ML estimates for known or invented materials

Calculations on CaSn4O9 (space group C2) with ML-DFT-r2SCAN yield a maximum longitudinal g coefficient of 74 mV m/N.